ML estimates for known or invented materials (not first-principles results):

We ran ML-r²SCAN with hybrid band edges on amorphous TiSrO3 on Ge7Sn (remark: a learned potential made the glass; this method failed a lab check) and found that its electron injection barrier is 2.72 eV.
We ran ML-DFT-r2SCAN on BaThTe$_3$ (Pnma) and found that its high-frequency dielectric constant is 8.1.